Rb3InPd4F20 (P21), interstitial In, in the growth that favours it most / ML-r2SCAN with HSE06 band edges (remark: further charges may be stable) / formation energy ΔE_f with the Fermi level at the center of the bandgap: 2.35 eV